Estimates for ideal, clean interfaces

{"formula": "Cs(110) (Im-3m)/FeAl3Si2(110) (Pbcn) interface", "xc": "ML-r2SCAN+rVV10", "work of separation W_sep [J/m^2]": 0.9}
{"formula": "P4/mmm MnPd(110) on P-3m1 CaMg2As2(10-11)", "xc": "ML-r2SCAN+rVV10", "remark": "this method failed a lab check: work of separation", "work of separation W_sep [J/m^2]": 1.4}
{"formula": "Li3As(10-10) (P6_3/mmc)/C(111) (Fd-3m) interface", "xc": "ML-r2SCAN+rVV10", "work of separation W_sep [J/m^2]": 1.7}
{"formula": "Pnma Nb2C(100) on Pm-3m FeCo(110)", "xc": "ML-r2SCAN+rVV10", "work of separation W_sep [J/m^2]": 3.3}
{"formula": "Cs2SnCl6(111) (Fm-3m)/KBrO3(11-20) (R3m) interface", "xc": "ML-r2SCAN+rVV10", "work of separation W_sep [J/m^2]": 0.3}
{"formula": "MoO2(100) (P2_1/c)/Hf3AlN(001) (Cmcm) interface", "xc": "ML-r2SCAN+rVV10", "work of separation W_sep [J/m^2]": 2.8}
{"formula": "Cr2O3(0001) (R-3c)/CdS(111)A (F-43m) interface", "xc": "ML-r2SCAN+rVV10", "work of separation W_sep [J/m^2]": 1}
{"formula": "CuTe(001) (Pmmn)/AlInAs2(001) (P-4m2) [zincblende (100)] interface", "xc": "ML-r2SCAN+rVV10", "remark": "this method failed a lab check: work of separation", "work of separation W_sep [J/m^2]": 0.4}
{"formula": "TiO2(112) (I4_1/amd)/NaCl(110) (Fm-3m) interface", "xc": "ML-r2SCAN+rVV10", "work of separation W_sep [J/m^2]": 0.3}
{"formula": "PtSn(10-11) (P6_3/mmc)/V3B4(001) (Immm) interface", "xc": "ML-r2SCAN+rVV10", "work of separation W_sep [J/m^2]": 3.9}
{"formula": "P4/mmm TiAl(101) on Pm-3m YPt3(111)", "xc": "ML-r2SCAN+rVV10", "work of separation W_sep [J/m^2]": 4.3}
{"formula": "GeTe(110) (Fm-3m)/MgF2(110) (P4_2/mnm) interface", "xc": "ML-r2SCAN+rVV10", "work of separation W_sep [J/m^2]": 0.3}
{"formula": "Fm-3m Ca(111) on P-3m1 Pr2O3(0001)", "xc": "ML-r2SCAN+rVV10", "remark": "this method failed a lab check: work of separation", "work of separation W_sep [J/m^2]": 1.4}
{"formula": "Bi(0001) (R-3m)/Hf5Ge3(10-11) (P6_3/mcm) interface", "xc": "ML-r2SCAN+rVV10", "work of separation W_sep [J/m^2]": 1.5}
{"formula": "Hf3Al3C5(0001) (P6_3/mmc)/BaNbO3(111) (Pm-3m) interface", "xc": "ML-r2SCAN+rVV10", "work of separation W_sep [J/m^2]": 2.6}
{"formula": "IrSi(101) (Pnma)/Ag(111) (Fm-3m) interface", "xc": "ML-r2SCAN+rVV10", "work of separation W_sep [J/m^2]": 2.4}
{"formula": "InTe(111) (Fm-3m)/Gd2BiO2(101) (I4/mmm) interface", "xc": "ML-r2SCAN+rVV10", "work of separation W_sep [J/m^2]": 0.7}
{"formula": "TiB2(0001) (P6/mmm)/Sb2TeSe2(0001) (R3m) interface", "xc": "ML-r2SCAN+rVV10", "remark": "this method failed a lab check: work of separation", "work of separation W_sep [J/m^2]": 2.9}
{"formula": "Bi2S3(100) (Pnma)/Na3OCl(110) (Pm-3m) interface", "xc": "ML-r2SCAN+rVV10", "work of separation W_sep [J/m^2]": 0.7}
{"formula": "Nb2O5(100) (C2/c)/GeO2(10-10) (P3_121) interface", "xc": "ML-r2SCAN+rVV10", "work of separation W_sep [J/m^2]": 2.7}
{"formula": "CuSe2(001) (Pnnm)/ScVO4(100) (I4_1/amd) interface", "xc": "ML-r2SCAN+rVV10", "remark": "this method failed a lab check: work of separation", "work of separation W_sep [J/m^2]": 0.6}
{"formula": "Cu6Sn5(001) (C2/c)/CsGeI3(11-20) (R3m) interface", "xc": "ML-r2SCAN+rVV10", "remark": "this method failed a lab check: work of separation", "work of separation W_sep [J/m^2]": 0.4}
{"formula": "Ti2N(110) (P4_2/mnm)/NaBr(110) (Fm-3m) interface", "xc": "ML-r2SCAN+rVV10", "remark": "this method failed a lab check: work of separation", "work of separation W_sep [J/m^2]": 0.7}
{"formula": "I4/mcm Ni2B(110) on Pnnm Zr2Se(010)", "xc": "ML-r2SCAN+rVV10", "work of separation W_sep [J/m^2]": 3.7}
{"formula": "IrGe4(10-11) (P3_121)/Zr(10-10) (P6_3/mmc) interface", "xc": "ML-r2SCAN+rVV10", "work of separation W_sep [J/m^2]": 3.5}
{"formula": "Pm-3m HoTl(100) on I-43d Y2C3(100)", "xc": "ML-r2SCAN+rVV10", "work of separation W_sep [J/m^2]": 2.7}
{"formula": "CaMg2Bi2(10-11) (P-3m1)/RbAgO(110) (I4/mmm) interface", "xc": "ML-r2SCAN+rVV10", "work of separation W_sep [J/m^2]": 0.6}
{"formula": "Pnma IrSi(011) on Fd-3m LuRh2(100)", "xc": "ML-r2SCAN+rVV10", "work of separation W_sep [J/m^2]": 3.7}
{"formula": "TbN(100) (Fm-3m)/TlCl(100) (Pm-3m) interface", "xc": "ML-r2SCAN+rVV10", "work of separation W_sep [J/m^2]": 0.4}
{"formula": "Ni3Si(100) (Pm-3m)/RuO2(100) (P4_2/mnm) interface", "xc": "ML-r2SCAN+rVV10", "work of separation W_sep [J/m^2]": 3}
{"formula": "La(111) on a rock salt-structured ZrN(110) substrate", "xc": "ML-r2SCAN+rVV10", "remark": "this method has passed no lab check, and failed one on pairs that react", "work of separation W_sep [J/m^2]": 2.9}
{"formula": "Fddd TiSi2(010) on P4/mmm FePt(100)", "xc": "ML-r2SCAN+rVV10", "work of separation W_sep [J/m^2]": 4}